According to ML-r2SCAN+U shifted to the HSE06 gap, ordered Cs₀.₅Li₀.₅MnAuO₄ (P-1, triclinic) has a Δn(589 nm) of 0.5.

According to ML-r2SCAN shifted to the HSE06 gap, CaAuF6 (C2/m) has a Δn(589 nm) of 0.4.